Surrogate-model predictions

crystal, theory, remark, work of separation [J/m²]
hexagonal LiPd(0001) covered by cubic Pd(100), ML-r²SCAN+rVV10, -, 3.4
Sb(0001)/ThO₂(110) (fluorite structure), ML-r²SCAN+rVV10, this method failed a lab check: a work of adhesion's change between two substrates, 0.5
Ba(110) on Mo2C(110) (ζ-Fe2N structure), ML-r²SCAN+rVV10, "this method has passed no lab check, and failed one on pairs that react", 2.1
Pm-3m Ni3Si(111) on Fm-3m CoSi2(111), ML-r²SCAN+rVV10, -, 3.6
tetragonal K₂HgO₂(110) covered by trigonal ZrTe₂(0001), ML-r²SCAN+rVV10, this method failed a lab check: work of separation, 0.3
Fm-3m Au(111) on I4/mcm Ta2Si(101), ML-r²SCAN+rVV10, -, 3.2
orthorhombic ZrSi₂(010) covered by cubic ErMg(110), ML-r²SCAN+rVV10, -, 3.2
orthorhombic Pt₂Ge₃(100) covered by orthorhombic YSi(111), ML-r²SCAN+rVV10, -, 2.7